| Compound | Space group | Case | Functional | Surface energy [J/m²] |
|---|---|---|---|---|
| Zn-Rh-Ga compound ZnRh₃Ga₂ | Cmmm | (151) surface | ML-r2SCAN meta-GGA | 1.8 |